Formula, Symmetry, System, Functional, Remark, Result
Li3Cr2Ge7, "Cmmm, #65", -, ML-r²SCAN, -, E_form -0.04 eV atom⁻¹
Ca3Hf7C7Te3, P4/mmm, -, ML-r²SCAN, -, K0 104 GPa
"In0.75Al0.1875Ga0.0625As/GaAs1−xSbx (x = 0.875) heterostructure, coherently strained to (001)-oriented GaSb", -, -, ML-HSE06 + SOC, this method failed a lab check, conduction band step from In0.75Al0.1875Ga0.0625As to GaAs0.125Sb0.875 0.49 eV
hexagonal Ta2AlC(0001) on an orthorhombic Ca2SnO4(101) substrate, -, -, ML-r2SCAN+rVV10, this method failed a lab check, ideal work of separation (W_sep) 2.46 J/m^2
Zr2Cu3O6, C2/m, -, ML-PBEsol+U, without LO-TO splitting, ω_max(Γ) 729 cm^-1
V16CuNi7O48, "C2/m, #12", -, ML-r²SCAN, -, ε∞ 5.61
Cs3HfCu2I4Cl5, R-3m, -, ML-r2SCAN+rVV10, -, me* 2.28 mₑ
ZrSe2 monolayer on a Rh(100) electrode, -, -, ML-r2SCAN+rVV10 with HSE06 band edges, this method failed a lab check, barrier height ΦBn 0.40 eV
"amorphous SiO2/HfO2 with a mixed-oxide dipole layer (75% In, 25% Ga)", -, -, ML-r²SCAN, a learned potential made the glass; this method failed a lab check; the HfO2 is largely crystalline, ΔVT -0.109 V
Rb3NpSb2Te6, "C2/m, #12", (201) surface plane, ML-r2SCAN+rVV10, -, ionization potential (IP) 3.96 eV
AlBi3Sb2Te2Se7, R3m, Sn on Al's site, ML-DD-RSH-CAM, further charges may be stable, transition level ε(0/1−) measured from the VBM 0.20 eV
Cs4BiSb3, "P21, #4", (10-1) surface plane, ML-r²SCAN, -, specific surface energy 0.14 J/m^2
lead(IV) sulfide, "P63mc, #186", -, ML-r2SCAN+rVV10, -, me* 0.30 mₑ
ordered Rb0.5Li0.5LaO2, "Cmcm, #63", "neutral O monovacancy, oxygen chemical potential at its upper limit", ML-r²SCAN, -, ΔEf 6.52 eV
Zn3Mo2O9, "P21/m, #11", H at an interstitial site, "an ML model of the study of a defect (r2SCAN, against HSE06's band edges, with one trapped carrier's self-interaction removed)", further charges may be stable, ΔHf of the defect at EF = E_VBM + Eg/2 in its most favorable growth limit 0.54 eV
Ca2TaN3, "C2/c, #15", Ta monovacancy, ML-r2SCAN with HSE06 band edges, further charges may be stable, transition level ε(1+/0) measured from the VBM 1.58 eV